Output of a DFT surrogate for real and hypothetical materials (not calculations).

Q: What does ML-HSE06 with spin–orbit coupling give for AlAs0.5625Sb0.4375/In0.875Al0.125Sb on Al0.6875Ga0.3125Sb(001) (remark: this method failed a lab check)?
A: The hole barrier from the first layer into the second layer is -0.75 eV.

Q: What does ML-r2SCAN+rVV10 give for HgZnS2 (space group I-42d) (remark: without LO-TO splitting)?
A: The highest Γ-point phonon frequency is 319 cm-1.

Task: estimate the ML-RPBE result for the (111) surface of KRhPbH6 (space group F-43m).
Answer: O adsorption energy (RPBE) 1.53 eV

Q: What does ML-r2SCAN and r2SCAN+rVV10 give for KLuBeS3 (space group P1)?
A: The static k value is 10.0.

Q: What does ML-r2SCAN with HSE06's shift give for amorphous Al60Ta22Y18 oxide (remark: a learned potential made the glass; this method failed a lab check)?
A: The predicted Tauc optical gap is 5.15 eV.

Task: estimate the ML-r2SCAN on a learned potential's paths result for W_i migration in bcc W (path: the easiest).
Answer: barrier height for migration 0.18 eV

Q: What does ML-DFT (r2SCAN) give for WRu3 (space group P63/mmc)?
A: The bulk resistivity at room temperature is 27.5 uOhm cm.

Task: estimate the ML-DFT (r2SCAN) result for the (100) surface of ReMoOs (space group P21/m).
Answer: work function Φ 4.60 eV

Q: What does ML-r2SCAN+rVV10 with HSE06 band edges give for a BiPO4(10-10)/NdGaO3(001) stack (remark: 4f levels left out)?
A: The hole barrier from the film into the substrate is -0.46 eV.

Q: What does ML-DFT (r2SCAN) give for the (10-13) surface of BeSm2CO2 (space group P63mc) (remark: 4f levels left out)?
A: The valence band maximum below the vacuum level is 3.22 eV.

Q: What does ML-r2SCAN+D3 give for amorphous Si8Sb10Te82 (remark: a learned potential made the glass)?
A: The ΔE_f is 0.07 eV atom⁻¹.

Q: What does ML-hybrid DFT (HSE06) give for Rb2VF6 (space group I4/mmm)?
A: The predicted E_gap is 3.22 eV.

Q: What does ML-DFT (r2SCAN) give for the (0001) surface of Co3Ga (space group P63/mmc)?
A: The surface energy per unit area is 1.70 J/m^2.

Task: estimate the ML-r2SCAN with HSE06 band edges result for IrSn on 4H-SiC(000-1) (remark: this method failed a lab check).
Answer: n-type Schottky barrier 1.35 eV

Task: estimate the ML-r2SCAN+rVV10 result for C12H10Cl3N2Sb (space group P-1).
Answer: CBM effective mass 4.0 m₀

Task: estimate the ML-r2SCAN+rVV10 with HSE06 band edges result for Mo(110) on an YPO4(100) substrate.
Answer: n-type Schottky barrier 3.29 eV